ML-r2SCAN predicts that BaLaV₄ (space group F4̄3m, #216) has an interband part of Im ε(ω) at a photon energy of 0.75 eV of 56.

ML-r²SCAN+rVV10 predicts that NiSnTe₄ (space group C2/m, #12) has an interband part of Im ε(ω) at a photon energy of 0.75 eV of 47.1.

ML-r2SCAN gives MnFe₄Ga₃ (space group I4/mmm, #139) an interband part of Im ε(ω) at a photon energy of 0.75 eV of 44.5.

ML-r2SCAN gives Sc₃Mg (space group Pm3̄m, #221) an interband part of Im ε(ω) at a photon energy of 0.75 eV of 44.6.

ML-r2SCAN gives La₂Pt₄Ge₃As (space group P4̄m2, #115) an interband part of Im ε(ω) at a photon energy of 0.75 eV of 38.2.

ML-r2SCAN gives Sr₂Ca₁₂PtPb₉ (space group P3m1, #156) an interband part of Im ε(ω) at a photon energy of 0.75 eV of 14.5.

ML-r2SCAN predicts that La₁₄Zn₈Fe₃Si₁₄ (space group Amm2, #38) has an interband part of Im ε(ω) at a photon energy of 0.75 eV of 28.6.

ML-r2SCAN gives Sc2Mn6Zn3Ag2Au11 (space group P4/mmm) an interband part of Im ε(ω) at a photon energy of 0.75 eV of 54.